These calculated values have been blurred a little, so none is exact.

The approximate r2SCAN meta-GGA number for the migration barrier ΔE$_m$ in all three dimensions (upper limit) of Ge-vacancy-assisted migration of Ge-site La in GeO$_2$ (P4$_2$/mnm, rutile, 5- charge state) is 3.1 eV.
Applied to Ge-vacancy-assisted migration of Ge-site La in GeO$_2$ (P4$_2$/mnm, rutile, 5- charge state), approximate r2SCAN meta-GGA gives the upper limit of the migration energy within the (1 $\bar{1}$ 0) plane as 2.77 eV.
Within approximate r2SCAN meta-GGA, the migration barrier ΔE$_m$ in all three dimensions (upper limit) for W hopping between interstitial positions in SnO (P4/nmm, tetragonal, 2+ charge state, unpaired electrons: 2) (remark: The search reached its limit of time before it had tried every likely hop, so a lower path is likelier than usual; r2SCAN's barrier changed by +0.36 eV from the smaller supercell to the larger, so it may not be converged in the cell's size; If the spin changes on the way, to 0 unpaired electrons, the barrier in r2SCAN could be as low as 2.15 eV; If the spin changes on the way, to 0 unpaired electrons, the barrier in HSE06 could be as low as 2.08 eV) comes to about 2.15 eV.
As for Hf-vacancy-assisted migration of Hf-site Sr in HfO$_2$ (P2$_1$/c, monoclinic, 6- charge state) (remark: The guest and the vacancy have formal charges of one sign, so they may repel, and be kept together only by the definition), the migration barrier ΔE$_m$ in all three dimensions (upper limit) with approximate r2SCAN meta-GGA comes out at about 4.4 eV.
For reference, the approximate r2SCAN meta-GGA migration barrier ΔE$_m$ in all three dimensions (upper limit) for Au migration by the interstitial mechanism in BeO (P63mc, wurtzite, charge +1) is about 1.5 eV.
Entry for O-vacancy-assisted migration of O-site Cl in ZrO$_2$ (P2$_1$/c, monoclinic, 3+ charge state): approximate r2SCAN meta-GGA migration barrier ΔE$_m$ in all three dimensions (upper limit) = about 2.47 eV.
The approximate r2SCAN meta-GGA migration barrier ΔE$_m$ in all three dimensions (upper limit) for Na hopping between interstitial positions in ordered Hf$_{0.5}$Zr$_{0.5}$O$_2$ (Pc, ordered ferroelectric, 1+ charge state) is 2.8 eV.
Turning to Ta migration by the interstitial mechanism in HfO2 (P21/c, monoclinic, charge +5), the approximate r2SCAN meta-GGA migration barrier ΔE$_m$ in all three dimensions (upper limit) amounts to 2.32 eV.
